Surrogate-model predictions

β-Ga₂O₃, pair made of a calcium atom occupying a gallium lattice site and a molybdenum atom occupying a gallium lattice site
functional: ML-HSE06
binding energy of the complex (energy released on pairing) for Ca_{Ga}[-1] + Mo_{Ga}[+3] -> (Ca_{Ga}-Mo_{Ga})[+2]: 1.31 eV

C [Fd-3m], N on C's site next to Ru on C's site
functional: estimated HSE06
binding energy of the complex (energy released on pairing) for N_{C}[0] + Ru_{C}[-1] -> (N_{C}-Ru_{C})[-1]: 3.44 eV

alpha-quartz SiO2 [P3221], Se on O's site next to Zr on Si's site
functional: ML-HSE06
binding energy of the complex (energy released on pairing) for Se_{O}[0] + Zr_{Si}[-1] -> (Se_{O}-Zr_{Si})[-1]: 0.64 eV

Ge, Mnᵢ diffusion, q=+3
functional: ML-predicted r2SCAN
migration barrier: 0.67 eV